According to ML-r2SCAN, Na2U2O7 [C2/m] (remark: without LO-TO splitting) has a highest Γ-point phonon frequency of 818 cm⁻¹. According to ML-r2SCAN, Ga$_2$BN$_3$ [No. 44] (remark: without LO-TO splitting) has a highest Γ-point phonon frequency of 937 cm⁻¹. According to ML-HSE06, SrZnBe$_2$(BO$_3$)$_2$F$_2$ [No. 147] (remark: without LO-TO splitting) has a highest Γ-point phonon frequency of 1272 cm⁻¹. At the ML-r2SCAN+U level, Fr$_2$KFeMoF$_8$ [No. 225] (remark: without LO-TO splitting) shows a highest Γ-point phonon frequency of 531 cm⁻¹. According to ML-r2SCAN, Ag$_2$HfTeO$_6$ [No. 163] (remark: without LO-TO splitting) has a highest Γ-point phonon frequency of 690 cm⁻¹. According to ML-r2SCAN+rVV10, Ba$_2$TeF$_2$ [No. 139] (remark: without LO-TO splitting) has a highest Γ-point phonon frequency of 250 cm⁻¹. At the ML-r2SCAN level, Sn3MoO6 [C2/c] (remark: without LO-TO splitting) shows a highest Γ-point phonon frequency of 831 cm⁻¹. According to ML-r2SCAN, ZnB4O7 (zinc tetraborate) [Cmcm, No. 63] (remark: without LO-TO splitting) has a highest Γ-point phonon frequency of 1215 cm⁻¹. At the ML-r2SCAN level, LaSF [No. 194] (remark: without LO-TO splitting) shows a highest Γ-point phonon frequency of 348 cm⁻¹. According to ML-r2SCAN, Sr$_2$YTaO$_6$ [No. 225] (remark: without LO-TO splitting) has a highest Γ-point phonon frequency of 859 cm⁻¹. According to ML-r2SCAN, Ra$_2$SrNb$_2$Co$_2$O$_9$ [No. 148] (remark: without LO-TO splitting) has a highest Γ-point phonon frequency of 750 cm⁻¹. At the ML-r2SCAN level, Zn2GeTiN4 [I-4] (remark: without LO-TO splitting) shows a highest Γ-point phonon frequency of 766 cm⁻¹. According to ML-r2SCAN+rVV10, Ca4La2Te [I-42d] (remark: without LO-TO splitting) has a highest Γ-point phonon frequency of 168 cm⁻¹. At the ML-r2SCAN level, Li$_2$MgNi$_3$O$_8$ [No. 164] (remark: without LO-TO splitting) shows a highest Γ-point phonon frequency of 732 cm⁻¹. According to ML-r2SCAN, La$_2$BaRuO$_6$ [No. 8] (remark: without LO-TO splitting) has a highest Γ-point phonon frequency of 676 cm⁻¹. At the ML-r2SCAN+rVV10 level, C$_{12}$H$_{12}$CdO$_6$ [No. 15] (remark: without LO-TO splitting) shows a highest Γ-point phonon frequency of 3358 cm⁻¹. According to ML-r2SCAN, CaCuN [No. 131] (remark: without LO-TO splitting) has a highest Γ-point phonon frequency of 686 cm⁻¹. At the ML-r2SCAN+U level, RePdUO6 [P-31c] (remark: without LO-TO splitting) shows a highest Γ-point phonon frequency of 753 cm⁻¹. At the ML-r2SCAN level, Ba$_6$Sr$_3$Ga$_2$B$_8$As$_{16}$ [No. 2] (remark: without LO-TO splitting) shows a highest Γ-point phonon frequency of 867 cm⁻¹. According to ML-r2SCAN, BaCu$_2$O$_3$ [No. 43] (remark: without LO-TO splitting) has a highest Γ-point phonon frequency of 597 cm⁻¹. At the ML-r2SCAN+rVV10 level, Mg$_3$Zn$_6$Cd$_6$Te$_{15}$S [No. 146] (remark: without LO-TO splitting) shows a highest Γ-point phonon frequency of 297 cm⁻¹. At the ML-r2SCAN+rVV10 level, CsHf$_2$Br$_9$ [No. 13] (remark: without LO-TO splitting) shows a highest Γ-point phonon frequency of 237 cm⁻¹. At the ML-r2SCAN level, CdGeN$_2$ [No. 122] (remark: without LO-TO splitting) shows a highest Γ-point phonon frequency of 780 cm⁻¹. According to ML-r2SCAN+rVV10, Y2ErAg3Se6 (yttrium erbium silver selenide) [#113] (remark: without LO-TO splitting) has a highest Γ-point phonon frequency of 206 cm⁻¹. According to ML-r2SCAN, ScV6P3O16 [P1] (remark: without LO-TO splitting) has a highest Γ-point phonon frequency of 1058 cm⁻¹. According to ML-r2SCAN, BaTiNb$_2$Mo$_3$O$_{17}$ [No. 149] (remark: without LO-TO splitting) has a highest Γ-point phonon frequency of 980 cm⁻¹. According to ML-r2SCANh, BeGaAlGeN$_4$ [No. 82] (remark: without LO-TO splitting) has a highest Γ-point phonon frequency of 803 cm⁻¹. According to ML-PBEsol+U, La$_6$WO$_{12}$ [No. 148] (remark: without LO-TO splitting) has a highest Γ-point phonon frequency of 737 cm⁻¹. At the ML-r2SCAN+rVV10 level, Mg6N2Te3 [R-3c] (remark: without LO-TO splitting) shows a highest Γ-point phonon frequency of 592 cm⁻¹. At the ML-r2SCAN+rVV10 level, CoAsTe [No. 61] (remark: without LO-TO splitting) shows a highest Γ-point phonon frequency of 289 cm⁻¹. According to ML-r2SCAN+rVV10, LiBiSiS$_4$ [No. 125] (remark: without LO-TO splitting) has a highest Γ-point phonon frequency of 570 cm⁻¹. According to ML-r2SCAN+rVV10, TmSb [Fm-3m] (remark: without LO-TO splitting) has a highest Γ-point phonon frequency of 136 cm⁻¹.